# Properties predicted by machine learning for possibly hypothetical materials

ML-r2SCAN predicts that a dilute Ca impurity in face-centered cubic Rh has a solution energy relative to the elemental solute of 0.47 eV.